Surrogate-model predictions

Formula; Functional; Remark; Ideal work of separation [J/m2]
film of InTe(110) [Fm-3m] on BaZrO3(110) [Pm-3m]; surrogate r2SCAN+rVV10; this method failed a lab check: work of separation; 1.1